Values estimated by a neural network for known or invented materials (not first-principles results):

Within ML-r2SCAN, GeLaMgOxNy glass (Ge:La:Mg = 74:16:10, O:N = 74:26) (remark: a learned potential made the glass) is found to have a predicted bandgap with tail states of 2.88 eV.
Within ML-r2SCAN+rVV10, Ag2MgI2Br2 (Cmmm) is found to have a modulus of rigidity of 9.9 GPa.
BeAu2SiSe4 (Pm) was studied in ML-r2SCAN, where its predicted bandgap equals 0.42 eV.
the NiTe2–single-layer MoSi2N4 interface was studied in ML-r2SCAN+rVV10 with HSE06 band edges (remark: this method failed a lab check), where its electron Schottky barrier equals 0.95 eV.
Within ML-r2SCAN, MoPt2Gd3 (Pmc2_1) is found to have a formation energy per atom of -0.82 eV per atom.
Within ML-r2SCAN+rVV10, amorphous Sb29Te40Se31 (remark: a learned potential made the glass) is found to have a material density of 5.56 g/cm³.
Migration of the P interstitial in NaBe4P3 (Cmcm) (path: the easiest) was studied in ML-HSE06 on a learned potential's paths, where its Em equals 0.81 eV.
Within ML-HSE06, SrPt3Ti4O12 (Im-3) is found to have a predicted bandgap of 1.85 eV.